{"formula": "PtCr4Cs2Se4I8Br2", "sg": "P-1, No. 2", "xc": "ML-r²SCAN+rVV10 and r²SCAN", "electron polaron mass [m_e]": 1.83}